Estimated by a model fitted to DFT

Compound  Symmetry  System  Method  Result
Al1 N1  -  Zr_Al–Ni_Al center  ML-HSE06 hybrid DFT  binding energy (neutral defects, > 0 is attractive) 3.77 eV
monoclinic HfO₂  P2₁/c  Naᵢ–In_Hf center  ML-predicted HSE06 hybrid DFT  binding energy (neutral defects, > 0 is attractive) 5.45 eV
θ-Al2O3  C2/m  Re on Al's site next to interstitial N  estimated HSE06 hybrid DFT  binding energy (EF at the CBM, > 0 is attractive) -0.08 eV
Ga1 N1  -  Nᵢ–Li_Ga center  ML-predicted HSE06 hybrid DFT  binding energy (Li_Ga× + Nᵢ•• -> (Li_Ga-Nᵢ)••, > 0 is attractive) 3.71 eV
wurtzite ZnO  P63mc  vacancy of O next to interstitial vanadium (V, which isn't a vacancy)  ML-predicted HSE06 hybrid DFT  binding energy (neutral defects, > 0 is attractive) 0.5 eV